These calculated values have been blurred a little, so none is exact

approximate HSE06 hybrid DFT run on 4H-SiC (P63mc), C on Si's site next to vanadium (V, which isn't a vacancy) on Si's site finished: complex binding energy (neutral defects, isolated defects minus complex) = 0.07 eV
approximate HSE06 hybrid DFT run on polar orthorhombic HfO2 (Pca21, no. 29), C_O-Y_Hf pair finished: (−2/−3) defect level below the bottom of the conduction band = 2.73 eV
approximate HSE06 hybrid DFT run on alpha-Al2O3, Zn_Al defect finished: (+1/0) defect level above the top of the valence band = 0.39 eV